Estimates, from a fitted model

For each compound: ML-estimated elastic modulus [GPa]; ML-estimated bulk modulus [GPa]
Y$_{2}$Co$_{2}$Se$_{2}$O$_{3}$ = 110, 83
Nb$_{2}$Ga = 229, 175
Hf$_{0.98}$Ti$_{0.02}$C$_{0.97}$ = 447, 243
Sc$_{6}$V$_{4}$B$_{7}$N$_{3}$ = 354, 193
Mg$_{0.28}$Ca$_{0.72}$Fe$_{2}$As$_{2}$ = 78, 67
Fe$_{0.61}$Ni$_{0.4462}$Hf$_{0.0138}$Co$_{0.93}$ = 178, 175
Ti$_{0.17}$V$_{0.83}$C = 474, 277
Cu$_{2}$H$_{7}$PPbO$_{9}$ = 63, 49.0